Estimates, from a fitted model

Columns: ML-estimated ionization potential [eV]; ML-estimated formation enthalpy [eV/at.]; ML-estimated band gap E_g [electron volts]; ML-estimated Debye temperature θ_D [K]
ZrS$_{0.47}$Se$_{1.53}$: 6.4, -1.57, 1.25, 228
Zn$_{3}$Te$_{2}$S: 6.2, -0.73, 2.35, 251
Li3NdAs2: 4.3, -1.10, 0.89, 370
AsEu5N2SnCl3: 3.2, -1.73, 0.96, 228
Mn$_{3}$Ge$_{2}$Te$_{6}$: 5.3, -0.34, 0.81, 156
CH$_{6}$ODyCl$_{3}$: 7.6, -1.13, 5.19, 235
HfInH$_{5}$I$_{3}$N$_{2}$: 5.4, -0.66, 2.02, 150
SrCu2SnTe4: 5.3, -0.60, 0.79, 186
Ti$_{3}$N$_{4}$: 4.6, -1.55, 0.89, 768
AlTeS2N2Cl5: 7.2, -0.51, 2.87, 160
ZrS$_{0.21}$Se$_{1.79}$: 6.2, -1.53, 1.07, 224
P$_{0.97}$V$_{0.03}$O$_{1.01}$: 6.4, -1.73, 2.85, 357
cubic Cs$_{2}$AgBi$_{0.37}$Sb$_{0.63}$Br$_{6}$ (No. 225): 6.1, -1.24, 2.13, 138
Y$_{2}$C$_{2}$Se$_{2}$S$_{5}$: 6.7, -0.94, 2.68, 225
CBr3: 7.2, 0.00, 3.72, 126
Gd$_{2}$C$_{2}$Cl$_{5}$: 7.0, -1.78, 4.08, 220